Approximate values: calculated results with some random noise added.

For substitutional Ga on Si site 1 of plane 4, with 4 Si nearest neighbors, in sample 6 of an amorphous Ti0.50Si0.50 contact to Si, the approximate HSE06+SOC ΔE_seg (bulk reference) is -0.84 eV.
For substitutional In on Si site 2 of plane 3, with 4 Si nearest neighbors, in sample 17 of an amorphous Ti0.50Si0.50 contact to Si, we find the approximate r2SCAN (VASP, relaxed, spin orbit: False) ΔE_seg (bulk reference) to be -1.7 eV.
For a system consisting of the phosphorus impurity in a cavity of the amorphous Ti0.50(Si,Ge)0.50 overlayer at its contact with the Si0.5Ge0.5 substrate (site 3, neighbouring 2 Ti, 2 Ge and 2 Si, sample 17), the approximate r2SCAN (VASP, unrelaxed, k points: 2) ΔE_seg (bulk reference) is -0.18 eV.
The ΔE_seg (bulk reference) obtained with approximate r2SCAN (VASP, relaxed) for substitutional Al on Si site 1 of plane 3, with 4 Si nearest neighbors, in sample 1 of an amorphous Ni0.50Si0.50 contact to Si is about -0.8 eV.
The approximate r2SCAN (VASP, relaxed, spin orbit: False) ΔE_seg (bulk reference) for sample 21 of the a-Ti0.50(Si,Ge)0.50/Si0.5Ge0.5 junction with Sb-for-Ge substitution in the amorphous layer (site 4, coordination shell of 6 Ti) is about -1.43 eV.
The approximate r2SCAN (VASP, relaxed) value of the ΔE_seg (bulk reference) for the Se dopant occupying Si site 6 in the amorphous Ti0.50Si0.50 contact film on Si (wide sample 5, neighboring atoms: 4 Ti and 2 Si) is about -1.8 eV.
The approximate r2SCAN (VASP, relaxed) result for the ΔE_seg (bulk reference) of substitutional Se on Si site 1 of plane 2, with 4 Si nearest neighbors, in sample 23 of an amorphous Ti0.50Si0.50 contact to Si is -1.05 eV.
The ΔE_seg (bulk reference) obtained with approximate HSE06+SOC for a-Ti0.33(Si,Ge)0.67/Si0.5Ge0.5 (contact sample 2, dopant: Ga on Ge, plane 2, site 3, NN: 2 Ge, 2 Si) is about -0.1 eV.
Using approximate HSE06+SOC, we find that the ΔE_seg (bulk reference) for S_Ge on the film side of the a-Ti0.50(Si,Ge)0.50/Si0.5Ge0.5 contact (sample 20, site 2, neighbors: 2 Ti + 2 Ge + 2 Si) (remark: the film changed) is -2.7 eV.
The approximate r2SCAN (Ansatz, on VASP's structure) value of the ΔE_seg (bulk reference) for the P_Si defect coordinated to 1 Ni and 4 Si at site 4 in plane 1 of Si/a-Ni0.50Si0.50 junction sample 3 is -0.5 eV.
Result for substitutional Se on Si site 10 (5 Ti and 4 Si neighbors) in the film of the amorphous Ti0.50Si0.50/Si contact (sample 24), approximate r2SCAN (VASP, relaxed) level, ΔE_seg (bulk reference): about -1.29 eV.
